Estimates for ideal, clean interfaces

formula & theory & remark & work of separation [J/m^2] \\
\hline
MgCu2(110) [Fd-3m]/LaZn5(10-10) [P6/mmm] stack & estimated r²SCAN+rVV10 & - & 2.9 \\
Ni3Se2(10-11) [R32]/BiF3(010) [Pnma] stack & estimated r²SCAN+rVV10 & this method failed a lab check: work of separation & 0.5 \\